Ta0.6Zr0.4O2.3 deposited on GaN
functional: ML-r2SCAN with hybrid band edges
remark: a learned potential made the glass; this method failed a lab check
electron barrier: 1.32 eV